# Neural-network predictions

When the interface of SiGe (Ge content 28.125%) with SiGe (Ge content 50%), strained to Sn (110) is calculated with ML-HSE06 + SOC (remark: this method failed a lab check), the barrier height for electrons going from Si0.71875Ge0.28125 to Si0.5Ge0.5 is 0.12 eV.
We ran ML-r2SCAN on the (0001) TaNbAl2PdRh surface (P312) and found that its WF is 4.23 eV.
We ran ML-r2SCAN+rVV10 on non-crystalline Ta2O5–ZrO2–Sc2O3 (52.5 mol% Ta2O5, 36.1 mol% ZrO2, 11.5 mol% Sc2O3) (remark: a learned potential made the glass) and found that its E_form is -3.26 eV atom⁻¹.
We ran ML-r2SCAN on a learned potential's paths on B migration by the vacancy mechanism in NiB (Cmcm) (path: the easiest) and found that its migration energy is 0.88 eV.
When Ca6As3P (P2/m) (at 300 K) is calculated with ML-r2SCAN+rVV10, the isotope-pure lattice thermal conductivity (LTC) is 1.75 W/m-K.
When a-Fe83Zr9B8 (at.%) is calculated with ML-r2SCAN (remark: a learned potential made the glass), the E_form is 0.07 eV atom⁻¹.
When YMn2Pd9 (P4/mmm) is calculated with ML-r2SCAN, the G-modulus is 52 GPa.
When Ho3O4Br (Immm) is calculated with ML-r2SCAN (remark: without LO-TO splitting), the highest optical phonon frequency at Γ is 620 cm⁻¹.
When Br_Se in La4N2Se3 (C2/c) is calculated with ML-r2SCAN+rVV10 with HSE06 band edges (remark: further charges may be stable), the trap level Et − Ev (+1/0) is 2.39 eV.
We ran ML-HSE06 on Ta2WO6 (P-31m) and found that its electronic part of the relative permittivity (εel) is 8.0.
We ran ML-r2SCAN on the (1 1 0) Pd2RuFe surface (Fm-3m) and found that its WF is 4.75 eV.
When LiGaTiGeO6 (Cm) is calculated with ML-PBEsol, the G-modulus is 68 GPa.